Estimates from a network trained on simulations for materials that may not exist:

a-La0.48Y0.34Si0.18O1.59 was studied in ML-r2SCAN+rVV10 (remark: a learned potential made the glass), where its E equals 88 GPa.